CuPt₄Ba₂Ge₃ (P4̄m2); ML-r²SCAN; imaginary part of the interband dielectric function at 1.5 eV 16.4
Mo₂AlKO₈ (P3̄m1); ML-r2SCAN shifted to the HSE06 gap; refractive index nc at 589 nm 1.87